Surrogate-model predictions

Task: estimate the surrogate r2SCAN+rVV10 result for the Pmmn Cu3Al(001)/Pm-3n W(110) interface.
Answer: W_sep 4.08 J m-2

Task: estimate the surrogate r2SCAN+rVV10 result for the P63/mmc Ti2GaC(0001)/Fm-3m Mg2Si(111) interface (remark: this method failed a lab check: work of separation).
Answer: W_sep 2.3 J m-2

Task: estimate the surrogate r2SCAN+rVV10 result for the Pnma MgB4(101)/F-43m BP(110) interface.
Answer: W_sep 2.21 J m-2

Q: What does surrogate r2SCAN+rVV10 give for the interface between Ta(110) and HfSi(111) (remark: this method has passed no lab check, and failed one on pairs that react)?
A: The W_sep is 3.74 J m-2.

Q: What does surrogate r2SCAN+rVV10 give for Im-3m Mo(100) on I4/mcm Pt3Ge(211)?
A: The W_sep is 4.67 J m-2.

Q: What does surrogate r2SCAN+rVV10 give for the P42/mnm RuO2(101)/I41/amd NbBO4(110) interface (remark: this method failed a lab check: work of separation)?
A: The W_sep is 1.43 J m-2.

Task: estimate the surrogate r2SCAN+rVV10 result for I4/mcm TiSb2(110) on Fm-3m Pd(110).
Answer: W_sep 3.55 J m-2

Task: estimate the surrogate r2SCAN+rVV10 result for the Pm-3m FeCo(110)/Pm-3m TmIn3(110) interface.
Answer: W_sep 2.63 J m-2

Q: What does surrogate r2SCAN+rVV10 give for the Pnma SrHfO3(010)/Fd-3m MgAl2O4(100) interface?
A: The W_sep is 2.41 J m-2.

Task: estimate the surrogate r2SCAN+rVV10 result for the I4/m Ti5Se4(110)/R-3m RbTmO2(10-11) interface (remark: this method failed a lab check: work of separation).
Answer: W_sep 1.05 J m-2

Task: estimate the surrogate r2SCAN+rVV10 result for the I-4 Zr3Te(110)/Fm-3m GeTe(100) interface (remark: this method failed a lab check: work of separation).
Answer: W_sep 3.13 J m-2

Q: What does surrogate r2SCAN+rVV10 give for the P63/mcm Zr5Si3(10-10)/P4/nmm ZrSiSe(001) interface?
A: The W_sep is 2.08 J m-2.

Task: estimate the surrogate r2SCAN+rVV10 result for La(111) on GaN(11−20) (wurtzite structure) (remark: this method failed its lab check).
Answer: W_sep 2.55 J m-2

Task: estimate the surrogate r2SCAN+rVV10 result for the Fm-3m Ir2P(110)/R-3 TiNb3O6(10-11) interface (remark: this method failed a lab check: work of separation).
Answer: W_sep 1.37 J m-2

Task: estimate the surrogate r2SCAN+rVV10 result for the Fm-3m LaH2(110)/Fd-3m ZrW2(100) interface.
Answer: W_sep 2.24 J m-2

Task: estimate the surrogate r2SCAN+rVV10 result for the I4/mmm WSi2(101)/Pmna PdP2O6(010) interface (remark: this method failed a lab check: work of separation).
Answer: W_sep 1.1 J m-2

Q: What does surrogate r2SCAN+rVV10 give for the Ibam Ti6Ge5(011)/P63/mcm Hf5Al3N(10-11) interface?
A: The W_sep is 3.82 J m-2.

Q: What does surrogate r2SCAN+rVV10 give for the P21212 Pd7Se4(010)/P2/c ScNbO4(010) interface (remark: this method failed a lab check: work of separation)?
A: The W_sep is 0.76 J m-2.

Q: What does surrogate r2SCAN+rVV10 give for C2/m TaSb2(10-1) on Pnma PbCl2(001) (remark: this method failed a lab check: work of separation)?
A: The W_sep is 0.34 J m-2.

Q: What does surrogate r2SCAN+rVV10 give for P63/mmc Tc(0001) on Pnma Cr3C2(001)?
A: The W_sep is 5.05 J m-2.

Task: estimate the surrogate r2SCAN+rVV10 result for the interface between Sc(0001) and N-terminated MoN(11−20) (remark: this method has passed no lab check, and failed one on pairs that react).
Answer: W_sep 5.61 J m-2

Q: What does surrogate r2SCAN+rVV10 give for the I4/m Hf5Te4(110)/C2/c CaAl4O7(110) interface (remark: this method failed a lab check: work of separation)?
A: The W_sep is 1.33 J m-2.

Task: estimate the surrogate r2SCAN+rVV10 result for the P-3m1 Sb2Te(0001)/P21/c LaVO4(001) interface (remark: this method failed a lab check: work of separation).
Answer: W_sep 0.29 J m-2

Task: estimate the surrogate r2SCAN+rVV10 result for the Fm-3m Pd(111)/Pnma PtSi(011) interface.
Answer: W_sep 3.68 J m-2

Q: What does surrogate r2SCAN+rVV10 give for the I-42d CdSnP2(110)/P-4m2 InGaP2(100) [zincblende (110)] interface?
A: The W_sep is 1.75 J m-2.

Q: What does surrogate r2SCAN+rVV10 give for the P63/mmc Pt2B(0001)/F-43m AlSb(111)B interface (remark: this method failed a lab check: work of separation)?
A: The W_sep is 2.53 J m-2.

Task: estimate the surrogate r2SCAN+rVV10 result for the interface between Rh(001) and α-cristobalite-structured SiO2(001) (remark: this method failed a lab check: a work of adhesion's change between two substrates).
Answer: W_sep 2.19 J m-2

Task: estimate the surrogate r2SCAN+rVV10 result for Al(111) on Al-ended Ti2AlC(0001) (211 MAX structure) (remark: this method has passed no lab check, and failed one on pairs that react).
Answer: W_sep 2.07 J m-2

Q: What does surrogate r2SCAN+rVV10 give for the I4/mcm Fe2B(101)/P63/mmc Re(10-11) interface?
A: The W_sep is 5.09 J m-2.

Q: What does surrogate r2SCAN+rVV10 give for I4/mcm TiSb2(101) on Fddd TiSi2(010)?
A: The W_sep is 1.99 J m-2.

Q: What does surrogate r2SCAN+rVV10 give for the Fd-3m HfMo2(110)/Fd-3m YPt2(110) interface?
A: The W_sep is 4.7 J m-2.

Q: What does surrogate r2SCAN+rVV10 give for P6/mmm YSi2(10-10) on Immm RbO(013) (remark: this method failed a lab check: work of separation)?
A: The W_sep is 0.32 J m-2.